These calculated values have been blurred a little, so none is exact

We ran approximate HSE06 on the fluorine–vacancy complex (F_{O}–v_{Si}) in alpha-quartz silica [P3221] (remark: v_Si(-3) may not be converged) and found that its pair binding energy (F_{O}⁺¹ + v_{Si}⁻³ -> (F_{O}-v_{Si})⁻², energy cost of separating the pair) is 6.23 eV. We ran approximate HSE06 on the beryllium–gallium complex (Be_{Ga}–Ga_{Sb}) in zinc-blende gallium antimonide [F-43m] (remark: Ga_Sb(0) may not be converged) and found that its pair binding energy (p-type limit, EF = Ev, energy cost of separating the pair) is 0.12 eV.